According to ML-hybrid DFT (HSE06), KZnSb (Pnn2) has an ε_inf of 8.6. According to ML-r²SCAN+rVV10, amorphous Ga87Se13 oxide (remark: a learned potential made the glass) has a tensile modulus of 102 GPa. At the ML-r²SCAN+rVV10 level, Na₄SnTe₄ (P2₁2₁2₁) shows an effective mass of a hole (m*h) of 1.18 mₑ. According to ML-DFT (r2SCAN), KBiGeS4 (P4/nnc) has an estimated Eg of 1.94 eV. At the ML model of a dielectric-dependent hybrid+SOC level, the junction between β-Al₀.₇₅Ga₁.₂₅O₃ and β-Al₀.₇₅In₀.₂₅GaO₃, pseudomorphic on β-Al₁.₂₅Ga₀.₇₅O₃(2̄01) (remark: this method failed a lab check) shows a valence-band edge of β-Al₀.₇₅Ga₁.₂₅O₃ above that of β-Al₀.₇₅In₀.₂₅GaO₃ of -0.25 eV. At the ML-DFT (r2SCAN) level, a neutral Zn-site vacancy (VZn) in ordered Cd₀.₇₅Zn₀.₂₅S (P4̄3m) (Zn-rich) shows an E_f of 4.72 eV. According to ML-DFT (r2SCAN), the (001) Sr₃Fe₃N₅ surface (P1̄) (from the bulk band edges) has a VBM depth below vacuum of 2.48 eV. According to ML-r²SCAN+U, Fe₂O(MoO₄)₂·8H₂O (P1̄) has a G of 18.6 GPa. At the ML-DFT (r2SCAN) level, amorphous SiO2/HfO2 with an oxide layer of 75% P and 25% C (remark: a learned potential made the glass; this method failed a lab check; the HfO2 is largely crystalline) shows a ΔVt of -0.558 V. According to ML-r²SCAN+U, CrP₂RuO₈F₂ (C2/c) has a G of 52 GPa. At the ML-r²SCAN with HSE06's shift level, a-GaTeSe (atomic ratio Ga:Te:Se = 27:28:45) (remark: a learned potential made the glass; this method failed a lab check) shows an estimated optical band gap (Tauc) of 0.95 eV. At the ML-DFT (r2SCAN) level, BeAl2GeN4 (I-42m) shows a bulk elastic modulus of 208 GPa. At the ML-r²SCAN+rVV10 with HSE06 band edges level, a Sm dopant on a Hg site (SmHg) in BeHgCd₂S₄ (I4̄2m) (remark: further charges may be stable; 4f levels left out) shows a (0/+) defect level above the top of the valence band of 2.19 eV. According to ML-r²SCAN+U, TlBa₂FeO₅ (Ima2) (remark: without LO-TO splitting) has a highest Γ-point phonon frequency of 664 cm^-1. At the ML-DFT (r2SCAN) level, the (111̄) Cu₄ZnHf₂S₇ surface (Cc) shows a VBM depth below vacuum of 5.27 eV. According to ML-DFT (r2SCAN), La2BiVO6 (P21/c) has a G of 50 GPa. According to ML-r²SCAN+D3, amorphous Sb35Si13Se44S8 (remark: a learned potential made the glass) has an estimated bandgap without tail states of 1.56 eV. According to ML-DFT (r2SCAN), ZrTi₂N (C2/m) has a ΔHf of -1.05 eV atom⁻¹. At the ML-DFT (r2SCAN) level, La₂PdGe₂ (P4/mbm) shows a G of 35.3 GPa. According to ML-DFT (r2SCAN), ZnSc₂GaHfN₅ (P3m1) has an estimated Eg of 1.21 eV. According to ML-DFT (r2SCAN), the (210) Al₂₆VN₂₇ surface (Fm3̄m) has a VBM depth below vacuum of 3.59 eV. At the ML-DFT (r2SCAN) level, the (21-30) surface of Cd2NiO3 (P-3m1) shows a VBM depth below vacuum of 4.72 eV. At the ML-DFT (r2SCAN) level, Li₂TiAlAu (P2₁/m) shows a plasma frequency of 2.18 eV. At the ML-r²SCAN+rVV10 level, the (010) Ba₅Al₄Te₄S₇ surface (Imm2) (from the bulk band edges) shows a VBM depth below vacuum of 5.37 eV.